Surrogate-model predictions

At the surrogate r2SCAN+rVV10 level, a P-62m TaN(10-10)/R-3c InF3(0001) junction (remark: this method failed a lab check: work of separation) shows an ideal work of separation (W_sep) of 2.43 J/m^2.
According to surrogate r2SCAN+rVV10, a R-3m BaGeF6(11-20)/P-4m2 CdZnTe2(001) [zincblende (100)] junction has an ideal work of separation (W_sep) of 0.31 J/m^2.
According to surrogate r2SCAN+rVV10, a P-3m1 TiTe2(0001)/P4/mbm V3B2(201) junction has an ideal work of separation (W_sep) of 1.51 J/m^2.
According to surrogate r2SCAN+rVV10, a R-3m LiPb(01-12)/Pnma PtGe(101) junction has an ideal work of separation (W_sep) of 1.71 J/m^2.